Estimated by a model fitted to DFT

Formula	Space group	Case	Functional	Result
monoclinic ZrO2	-	Cl-N pair (Cl_O–N_i)	ML-predicted HSE06	binding energy for Cl_O• + N_i•• ⇌ (Cl_O–N_i)••• (energy released on pairing) -0.17 eV
zinc-blende SiGe	F-43m	Be-K pair (Be_Ge–K_i), ordered alloy structure	ML-HSE06	binding energy for Be_Ge′′ + K_i• ⇌ (Be_Ge–K_i)′ (energy released on pairing) 0.87 eV